Learned estimates of DFT results (not calculations).

compound, method, remark, work of separation with slabs frozen at the interface geometry [J/m²]
LaV deposited on a-Al2O3, ML-r²SCAN, a learned potential made the glass, 2.90
Ti3Mo deposited on a-HfSiO4, ML-r²SCAN, a learned potential made the glass, 2.94
CoBe deposited on a-ZrO2, ML-r²SCAN, a learned potential made the glass, 3.06
"Cd3Si deposited on a-HfSiO4, interfacial oxygen 7 nm⁻²", ML-r²SCAN, a learned potential made the glass, 2.24
"largely disordered Ir3W deposited on a-ZrO2, interfacial oxygen 2 nm⁻²", ML-r²SCAN, a learned potential made the glass, 2.79
"technetium deposited on a-HfO2, interfacial oxygen 4.5 nm⁻²", ML-r²SCAN, a learned potential made the glass, 2.71
"crystalline HfPd deposited on a-ZrO2, interfacial oxygen 7 nm⁻²", ML-r²SCAN, a learned potential made the glass, 4.37
"crystalline tantalum trialuminide deposited on a-Al2O3, interfacial oxygen 7 nm⁻²", ML-r²SCAN, a learned potential made the glass, 2.01
Ta3Cu deposited on a-SiO2, ML-r²SCAN, a learned potential made the glass, 1.71
"largely disordered V3Y deposited on a-HfSiO4, interfacial oxygen 7 nm⁻²", ML-r²SCAN, a learned potential made the glass, 2.25
"Ga3Au deposited on a-ZrO2, interfacial oxygen 7 nm⁻²", ML-r²SCAN, a learned potential made the glass, 3.16
crystalline OsRh deposited on a-HfSiO4, ML-r²SCAN, a learned potential made the glass, 0.84
Re3Nb on amorphous HfO2 with 7 O/nm² between them, ML-r²SCAN, a learned potential made the glass, 3.04
iridium mononitride deposited on a-HfO2, ML-r²SCAN, a learned potential made the glass, 2.04
W3Ni deposited on a-HfSiO4, ML-r²SCAN, a learned potential made the glass, 1.59
crystalline W3PtC4 deposited on a-ZrO2, ML-r²SCAN, a learned potential made the glass, 1.78